Machine-learning estimates for known or invented materials.

orthorhombic potassium barium protactinium selenide (KBa<sub>2</sub>PaSe<sub>5</sub>) (space group Immm, orthorhombic)
functional: ML-r2SCAN+rVV10
hole effective mass: 1.06 m₀

triclinic YHPO<sub>3</sub>F (space group P-1, triclinic)
functional: ML-r2SCAN
hole effective mass: 6.2 m₀